At the ML-RPBE level, the Ru2AlLa(211) surface (Fm-3m, No. 225) shows an adsorption energy of H by RPBE of -0.68 eV.

At the ML-RPBE level, the NiP2(110) surface (Fm-3m, No. 225) shows an adsorption energy of O by RPBE of 0.37 eV.

According to ML-RPBE, the Ca8PdPt5(112) surface (I-4, No. 82) has an adsorption energy of C by RPBE of 3.17 eV.

At the ML-BEEF-vdW, on RPBE's structures level, the Rh2Ir3(0001) surface (P63/mmc, No. 194) shows an adsorption energy of OOH by BEEF-vdW of 3.62 eV.

According to an ML model of the study of adsorption in HSE06+D4 (starting from r²SCAN's structures), the Zr5Si3(10-12) surface (P63/mcm, No. 193) has an adsorption energy of CO by HSE06+D4 of -3.18 eV.

According to ML-RPBE, the Hf2CoGe2(010) surface (C2/m, No. 12) has an adsorption energy of CO by RPBE of -2.00 eV.

At the ML model of the study of adsorption in HSE06 (starting from r²SCAN's structures) level, the (001) surface of Hf14NbSn (Cmmm) shows an adsorption energy of O by HSE06 of -3.51 eV.

According to ML-RPBE, the (010) surface of YIrAs (Pnma) has an adsorption energy of O by RPBE of -1.02 eV.

According to ML-RPBE, the Ba2TiTaO6(011) surface (Immm, No. 71) has an adsorption energy of H by RPBE of -0.41 eV.

According to an ML model of the study of adsorption in HSE06+D4 (starting from r²SCAN's structures), the Th3AuAsSe(100) surface (Imm2, No. 44) has an adsorption energy of CO by HSE06+D4 of -1.96 eV.

According to ML-RPBE, the HgZn17TiIn18(010) surface (Pmn21, No. 31) has an adsorption energy of OH by RPBE of 0.00 eV.

At the ML model of the study of adsorption in HSE06 (starting from r²SCAN's structures) level, the ZrO2(110) surface (C2/m, No. 12) shows an adsorption energy of NH3 by HSE06 of -0.88 eV.

At the ML model of the study of adsorption in HSE06 (starting from r²SCAN's structures) level, the C10H8Cl2N2OPb(001) surface (C2, No. 5) shows an adsorption energy of H by HSE06 of 0.57 eV.

According to ML-RPBE, the Ti3GaS(130) surface (Cmcm, No. 63) has an adsorption energy of H by RPBE of -1.06 eV.

According to an ML model of the study of adsorption in HSE06+D4 (starting from r²SCAN+rVV10's structures), the (11-20) surface of HfTa2W3 (R3m) has an adsorption energy of H by HSE06+D4 of -1.27 eV.

According to ML-r²SCAN, the (130) surface of V2RuGe6 (C222) has an adsorption energy of CO by r2SCAN of -1.67 eV.

According to ML-RPBE, the (010) surface of Fe2La3Si (Cmmm) has an adsorption energy of H by RPBE of -0.57 eV.

At the ML model of the study of adsorption in HSE06+D4 (starting from r²SCAN+rVV10's structures) level, the ZrRhIrCu(102) surface (Pmmm, No. 47) shows an adsorption energy of CO by HSE06+D4 of -2.81 eV.

At the ML model of the study of adsorption in HSE06 (starting from r²SCAN's structures) level, the BaTi(GaO3)2(100) surface (P-1, No. 2) shows an adsorption energy of NH3 by HSE06 of -0.77 eV.

According to ML-RPBE, the LaTi2Si6(110) surface (Cmcm, No. 63) has an adsorption energy of OH by RPBE of -1.31 eV.

According to ML-r²SCAN, the V4CSe5(10-1) surface (C2/m, No. 12) has an adsorption energy of OH by r2SCAN of 0.14 eV.

According to an ML model of the study of adsorption in HSE06 (starting from r²SCAN's structures), the Sn5Te6(0001) surface (R-3m, No. 166) has an adsorption energy of H by HSE06 of 0.59 eV.

At the ML-RPBE level, the (110) surface of Au2AgGa (Fm-3m) shows an adsorption energy of OOH by RPBE of 3.91 eV.

According to ML-r²SCAN, the Zn14AuInS16(101) surface (I-42m, No. 121) has an adsorption energy of HCOO by r2SCAN of -0.94 eV.

At the ML model of the study of adsorption in HSE06 (starting from r²SCAN's structures) level, the Th2CoK2(105) surface (I4/mmm, No. 139) shows an adsorption energy of CO by HSE06 of -1.56 eV.

At the ML-RPBE level, the PdTlC(100) surface (Fmmm, No. 69) shows an adsorption energy of O by RPBE of 1.75 eV.

According to an ML model of the study of adsorption in HSE06+D4 (starting from r²SCAN's structures), the Hf2TiAs3(110) surface (I4/mmm, No. 139) has an adsorption energy of CO by HSE06+D4 of -1.35 eV.

According to ML-r²SCAN, the Sr6Zn4In3Ag(011) surface (Pnnm, No. 58) has an adsorption energy of O by r2SCAN of -1.96 eV.

According to ML-RPBE, the Ta6Ti13Al12Si2Sn12(10-1) surface (C2, No. 5) has an adsorption energy of O by RPBE of -2.14 eV.

According to an ML model of the study of adsorption in HSE06 (starting from r²SCAN's structures), the Ba2SrSb6Ir6(11-1) surface (Pm, No. 6) has an adsorption energy of N by HSE06 of 0.38 eV.

At the ML-RPBE level, the Cu3GeSe4(114) surface (I-42m, No. 121) shows an adsorption energy of OH by RPBE of 0.52 eV.

According to ML-RPBE, the (001) surface of CrPt5Ge (P4/mmm) has an adsorption energy of CO by RPBE of -1.07 eV.